Machine-learning estimates, not calculations

I-42d ZnCN2(110) on P-3m1 CaMg2N2(10-11)
functional: ML-estimated r²SCAN+rVV10
interface separation energy: 1 J m⁻²

SrTl(110) with a Zr5Te6(10-11) overlayer
functional: ML-estimated r²SCAN+rVV10
interface separation energy: 0.82 J m⁻²

Fm-3m Co(110) on P-62m TaN(10-11)
functional: ML-estimated r²SCAN+rVV10
interface separation energy: 3.33 J m⁻²

Fm-3m Ag(110) on Cmcm CaPtO3(001)
functional: ML-estimated r²SCAN+rVV10
remark: this method failed a lab check: work of separation
interface separation energy: 1.71 J m⁻²

P63/mmc Pt2Si3(0001) on P4/mmm MnGa(001)
functional: ML-estimated r²SCAN+rVV10
interface separation energy: 3.48 J m⁻²

P4/mbm Hf3Ge2(100) on P6/mmm NdGa2(0001)
functional: ML-estimated r²SCAN+rVV10
interface separation energy: 2.9 J m⁻²

TiGe2(111) with an Yb(110) overlayer
functional: ML-estimated r²SCAN+rVV10
interface separation energy: 2.25 J m⁻²

RuTe2(100) with a HfN(100) overlayer
functional: ML-estimated r²SCAN+rVV10
remark: this method failed a lab check: work of separation
interface separation energy: 1.89 J m⁻²

Fm-3m Ir(100) on Pnma SrTa2O6(001)
functional: ML-estimated r²SCAN+rVV10
remark: this method failed a lab check: work of separation
interface separation energy: 1.46 J m⁻²

Cr3C(010) with a Ru(0001) overlayer
functional: ML-estimated r²SCAN+rVV10
interface separation energy: 6.35 J m⁻²

film of Y(0001) on GaPO4(01−12)
functional: ML-estimated r²SCAN+rVV10
remark: this method failed a lab check: a work of adhesion's change between two substrates
work of interfacial separation per unit area: 2.79 J m⁻²

I4/mmm Ca4P2O(001) on F-43m ThNiSn(100)
functional: ML-estimated r²SCAN+rVV10
interface separation energy: 1.8 J m⁻²

Au(111) with a Ni3Sn4(20-1) overlayer
functional: ML-estimated r²SCAN+rVV10
interface separation energy: 2.08 J m⁻²

SrZnF4(001) with a KH(100) overlayer
functional: ML-estimated r²SCAN+rVV10
interface separation energy: 0.55 J m⁻²

PtSn2(111) with a PtAl(111) overlayer
functional: ML-estimated r²SCAN+rVV10
interface separation energy: 2.32 J m⁻²

BiInO3(110) with a SiSe2(010) overlayer
functional: ML-estimated r²SCAN+rVV10
interface separation energy: 0.28 J m⁻²